All values below are estimates from a machine-learned model of what the named method would give, not calculations or measurements. Some random noise has been added.

Estimated E$_{bind}$ for neutral defects (positive if bound) for interstitial tantalum adjacent to iron replacing hafnium (Ta$_{\mathrm{i}}$–Fe$_{\mathrm{Hf}}$) in ferroelectric orthorhombic HfO$_2$ (estimated DFT-HSE06): 8.9 eV.
According to estimated DFT-HSE06, the binding energy Eb (isolated defects minus complex) for neutral defects for Cu in an interstitial position neighboring Fe in an interstitial position in zinc-blende Si₀.₅Ge₀.₅ (an ordered alloy) equals 0.62 eV.
We consider Cu(111)/Ta₃N₅(011) with C at 13.4 atoms per nm² between film and substrate (remark: this method failed its lab check), for which the estimated r2SCAN+rVV10 relaxed work of separation is 0.8 J/m².
Applied to the dopant-decorated vacancy Si2CV in α-germanium, estimated DFT-HSE06 gives the total binding energy (fully separated minus clustered, neutral charge states throughout) as about -0.38 eV.
The binding energy E$_{b}$ (neutral defects, energy cost of separating the pair) that estimated DFT-HSE06 assigns to a Ru interstitial neighboring Sc incorporated on the Ge sublattice (Ru$_{\mathrm{i}}$–Sc$_{\mathrm{Ge}}$) in zinc blende Si$_{0.5}$Ge$_{0.5}$ (compositionally ordered alloy) is about 2.2 eV.
For a layer of W(110) on a substrate of V₂C(111) with 5.6e14 S atoms per square centimetre sandwiched between them (remark: not checked against measurements), the estimated DFT-r2SCAN work of separation is 1.7 J/m².
The binding energy of the complex (neutral defects, isolated defects minus complex) that estimated DFT-HSE06 assigns to the As_O–Ni_Ti complex in tetragonal strontium titanium trioxide (I4/mcm) is 2.6 eV.
For the work of separation (relaxed, with the impurity staying on whichever surface gives the lower energy) for MgGa₂O₄(001) covered first with an amount of Zr equivalent to 3/4 ML and then with Ni(001) (remark: this method failed a lab check: a work of adhesion's change between two substrates), the estimated r2SCAN+rVV10 value is about 2.1 J/m².
Note on a vacancy whose nearest neighbours include four C in diamond-cubic Ge (Fd-3m) with a single Hf interstitial attached (remark: all defects neutral): interstitial-to-cluster binding energy with estimated DFT-HSE06 is about 6.8 eV.
The estimated DFT-r2SCAN interface segregation energy for the HfGe/Si(100) heterointerface hosting Ru at an interstitial site (remark: an idealized interface) is about -1.6 eV.
The work of separation that estimated r2SCAN+rVV10 assigns to Ag(001) bonded to TaSi₂(112̄1) with S at a dose of 1.3e15 cm^-2 in between (remark: this method has passed no lab check, and failed one on pairs that react) is 0.9 J/m².
Density functional theory with estimated DFT-r2SCAN puts the interfacial work of separation for Ag(111) bonded to Sr₂TiO₄(001) with 2.2e14 Cl atoms per square centimetre in between (remark: not checked against measurements) at 0.1 J/m².
For La on Ga's site next to vanadium on Ga's site in InGaZnO4 (P2/m, an ordered alloy), the Eb (neutral pair from neutral constituents, isolated defects minus complex) at the estimated DFT-HSE06 level of theory is 0.7 eV.
Q: What is the estimated r2SCAN+rVV10 work of adhesion (energy per area to part the interface into relaxed surfaces, leaving the impurity where the energy is lower) for the interface between Al₃Sc(111) and TaSi₂(0001) containing a sheet density of 1.0e15 F atoms per cm² (remark: this method has passed no lab check, and failed one on pairs that react)? A: about 1.06 J/m².
Our estimated DFT-HSE06 estimate of the E_bind (neutral defects, energy released on pairing) for Cr on Si's site next to Mg on Ge's site in zinc-blende SiGe (F-43m, an ordered alloy) is about 1.2 eV.
The estimated DFT-r2SCAN functional places the relaxed work of separation (impurity left on the energetically preferred surface) for the Rh(111)-on-Hf-terminated SrHfO₃(101) interface carrying S at a dose of 9.0e14 cm^-2 (remark: not checked against measurements) at 0.12 J/m².
For the complex binding energy for neutral pair from neutral constituents (positive = bound) of the Bi_N–O_N complex in h-BN, estimated DFT-HSE06 yields about 0.45 eV.
